These calculated values have been blurred a little, so none is exact.

For Al migration by the vacancy mechanism in Rh (Fm-3m, fcc, on Rh's site, paired with a vacancy of Rh), the approximate r2SCAN meta-GGA solute-vacancy binding energy (positive if they attract) is 0.02 eV.
For the valence offset (film less substrate) of F-43m AlAs(100) on R-3m Ba2NF(10-14), approximate r2SCAN+rVV10 with HSE06 band edges yields 0.62 eV.
The approximate r2SCAN meta-GGA prediction for the activation energy of diffusion of vacancy-assisted diffusion of substitutional Ti on Ta sites in bcc Ta is 3.42 eV.
For reference, the approximate r2SCAN meta-GGA segregation energy per defect for the Σ5(310) boundary of molybdenum with its compressed atomic site left vacant in a cell enlarged by a factor of 3 is -0.63 eV.
Applied to Be in place of Al or Ga at the interface of Al0.25Ga0.75N on GaN(0001) (2.85×10¹⁴ per cm²), approximate HSE06 hybrid DFT gives the energy relative to the main interface site (in place of Al, in the interior of Al0.25Ga0.75N) as 0.0 eV.
Approximate HSE06 hybrid DFT predicts the migration barrier (along [0 0 1]) for Ag hopping between interstitial positions in β-Si₃N₄ (charge state 0, unpaired electrons: 1) to be 0.21 eV.
In the case of In0.5Ga0.5P/In0.25Al0.75P on In0.5Ga0.5P(001), the hole barrier from the first layer into the second from approximate HSE06 + spin-orbit coupling is 0.21 eV.
For vacancy-assisted diffusion of substitutional O on Ge sites in diamond-cubic Ge (charge state 0) (remark: At the lowest form or the saddle a carrier is only weakly bound, and spreads over much of the supercell), we find the approximate HSE06 hybrid DFT top of the highest hop in which the guest moves to be 1.15 eV.
As for In0.3125Ga0.6875As/ZnSe0.75Te0.25 on InP(110) (remark: this method failed a lab check: barrier for electrons), the electron barrier from the first layer into the second with approximate HSE06 + spin-orbit coupling comes out at 0.5 eV.
According to approximate HSE06 hybrid DFT, the metastable transition level below conduction band (+2/+1) for Si on Ga's site next to a vacancy of As in zinc-blende GaAs (F-43m) (remark: Si_Ga–v_As can rearrange into a lower defect) equals 0.47 eV.
Using approximate HSE06 hybrid DFT, we find that the binding energy (positive if they attract) (v_O(+2) + v_O(+2) → v_O–v_O(+4)) for a pair made of an O vacancy defect and an O vacancy defect (VO–VO) in sinoite (Si₂N₂O) (remark: v_O–v_O(+4) may not be converged) is about -1.44 eV.
For reference, the approximate HSE06 hybrid DFT transition level below conduction band (0/-1) for Si on Al's site next to Y on Al's site in wurtzite AlN (P63mc) is 0.31 eV.
In the approximate r2SCAN (VASP, relaxed) description of P for Si in plane 2 (site 1, with 4 Si as neighbours) at a contact of amorphous Ti0.50Si0.50 on Si, sample 14, the segregation energy from the bulk is -0.76 eV.
Within the approximate HSE06 hybrid DFT approximation, the binding energy (positive if they attract) (between neutral defects) for a pair made of Zn substituting for Ga and Zn substituting for Ga (ZnGa–ZnGa) in zinc-blende GaP (F4̄3m, #216) takes the value about -0.69 eV.
System: vacancy-assisted diffusion of substitutional Ti on Cu sites in fcc Cu; functional: approximate r2SCAN meta-GGA; activation energy of diffusion: 1.9 eV.
System: vacancy-assisted diffusion of substitutional P on N sites in rock-salt ZrN; functional: approximate r2SCAN meta-GGA; top of the highest hop in which the guest moves: about 3.94 eV.
